Learned estimates of DFT results for known or invented materials

- Ba2Mo3SiO10 in P21: ML-DD-r²SCANH with spin-orbit coupling estimated band gap 2.00 eV
- amorphous Al40Zr31Hf29 oxide: ML-r²SCAN+rVV10 (remark: a learned potential made the glass) elastic modulus (E) 147 GPa